These calculated values have been blurred a little, so none is exact.

Our approximate r²SCAN estimate of the vacancy formation energy for the silver–vacancy pair moving on the ruthenium sublattice in ruthenium metal is about 2.9 eV.
At the approximate r²SCAN level, the vacancy formation energy for the tantalum–vacancy pair moving on the ruthenium sublattice in ruthenium metal is about 3.07 eV.
Evaluating the vacancy formation energy for the palladium–vacancy pair moving on the gold sublattice in gold with approximate r²SCAN gives 0.86 eV.
With the approximate r²SCAN functional, the vacancy formation energy for the platinum–vacancy pair moving on the ruthenium sublattice in ruthenium metal works out to 2.76 eV.
Method: approximate r²SCAN; property: vacancy formation energy; structure: Cr migration by the vacancy mechanism in Ti (P63/mmc, hcp, on Ti's site, paired with a vacancy of Ti); value: about 2.49 eV.
The predicted vacancy formation energy for the vanadium–vacancy pair moving on the molybdenum sublattice in molybdenum, using approximate r²SCAN, is about 2.8 eV.
